crystal; space group; functional; crystallographic density Dx [g/cm3]
Mg2Pt3AgGe4; P-4m2; ML-r2SCAN; 9.6